Surrogate-model predictions

crystal & functional & remark & work of separation [J/m²] \\
\hline
PrHg (110)/Ta$_{6}$S (10$\bar{1}$) interface & estimated r²SCAN+rVV10 & - & 2.48 \\
Cu$_{6}$Sn$_{5}$ (110)/VTc (100) interface & estimated r²SCAN+rVV10 & - & 3.74 \\
Cu$_{6}$Sn$_{5}$ (100)/LiPd (0001) interface & estimated r²SCAN+rVV10 & - & 2.34 \\
Ti$_{3}$AlN (110)/CoGa (110) interface & estimated r²SCAN+rVV10 & - & 4.19 \\
I41md TaP(001) on Pm-3m NbRh3(100) & estimated r²SCAN+rVV10 & - & 5.12 \\
K(110) on ReB2(10−10) (rhenium diboride structure) & estimated r²SCAN+rVV10 & this method has passed no lab check, and failed one on pairs that react & 1.58 \\
Im-3m W(110) on Pm-3m HfIr3(100) & estimated r²SCAN+rVV10 & - & 6.36 \\
MgAu (110)/Au (111) interface & estimated r²SCAN+rVV10 & - & 2.2 \\
ZrH$_{2}$ (101)/TiSi$_{2}$ (001) [Cmcm] interface & estimated r²SCAN+rVV10 & - & 2.45 \\
AlAs (110)/Sb$_{2}$Se$_{3}$ (100) interface & estimated r²SCAN+rVV10 & - & 0.45 \\
LuIr$_{2}$ (100)/LaOCl (001) interface & estimated r²SCAN+rVV10 & this method failed a lab check: work of separation & 0.66 \\
CaAg (010)/HgCdO$_{2}$ (11$\bar{1}$) interface & estimated r²SCAN+rVV10 & this method failed a lab check: work of separation & 2.42 \\
Sn (101)/AgInS$_{2}$ (101) interface & estimated r²SCAN+rVV10 & this method failed a lab check: work of separation & 0.73 \\
Fdd2 TiP2S6(100) on I-4 ZnAl2Se4(100) & estimated r²SCAN+rVV10 & - & 0.34 \\
I-42d CuInTe2(110) on Pnma BaCeO3(001) & estimated r²SCAN+rVV10 & - & 1.04 \\
ThRh$_{3}$ (100)/TaS$_{2}$ (0001) interface & estimated r²SCAN+rVV10 & - & 2.58 \\
Sr$_{3}$Ti$_{2}$O$_{7}$ (001)/AlInP$_{2}$ (100) [zincblende (110)] interface & estimated r²SCAN+rVV10 & - & 1.07 \\
NbGe$_{2}$ (10$\bar{1}$1)/BaAg$_{5}$ (11$\bar{2}$1) interface & estimated r²SCAN+rVV10 & - & 1.86 \\
P4/mmm CuAu(101) on I41/amd TiO2(112) & estimated r²SCAN+rVV10 & this method failed a lab check: work of separation & 0.61 \\
TiGe$_{2}$ (111)/Ti$_{6}$Ge$_{5}$ (011) interface & estimated r²SCAN+rVV10 & - & 3.12 \\
Bi$_{2}$Sn$_{2}$O$_{7}$ (110)/cubic C (110) interface & estimated r²SCAN+rVV10 & - & 1.74 \\
CuBr (110)/SrHfO$_{3}$ (001) interface & estimated r²SCAN+rVV10 & - & 1.08 \\
Sn (110)/Rh$_{2}$S$_{3}$ (010) interface & estimated r²SCAN+rVV10 & this method failed a lab check: work of separation & 1.55 \\
ThNi$_{2}$ (10$\bar{1}$1)/Ti$_{3}$AlC (111) interface & estimated r²SCAN+rVV10 & - & 3.77 \\
Au (100)/cubic CdSe (100) interface & estimated r²SCAN+rVV10 & this method failed a lab check: work of separation & 0.98 \\
Ga$_{2}$Te$_{5}$ (100)/Ca$_{4}$As$_{2}$O (101) interface & estimated r²SCAN+rVV10 & - & 0.7 \\
BaZnO$_{2}$ (01$\bar{1}$2)/KMgH$_{3}$ (110) interface & estimated r²SCAN+rVV10 & - & 1.63 \\
CoSi (110)/NdAlO$_{3}$ (10$\bar{1}$4) interface & estimated r²SCAN+rVV10 & this method failed a lab check: work of separation & 1.28 \\
Pd$_{4}$S (100)/TiO$_{2}$ (101) [I4$_{1}$/amd] interface & estimated r²SCAN+rVV10 & this method failed a lab check: work of separation & 1.07 \\
NbRh$_{3}$ (100)/Li$_{2}$AgSb (110) interface & estimated r²SCAN+rVV10 & this method failed a lab check: work of separation & 2.82 \\
Hf$_{3}$Te$_{2}$ (001)/Ba$_{3}$TiS$_{5}$ (001) interface & estimated r²SCAN+rVV10 & this method failed a lab check: work of separation & 0.45 \\
Fd-3m Ge(111) on P-3m1 AgScSe2(10-10) & estimated r²SCAN+rVV10 & - & 1.51 \\